Surrogate-model predictions

formula; case; method; remark; transition level above valence band (-2/-3) [eV]
hafnon, HfSiO4; B replacing a Hf atom paired with substitutional Lu on the Hf sublattice; estimated HSE06; shallow levels aren't counted; 6.63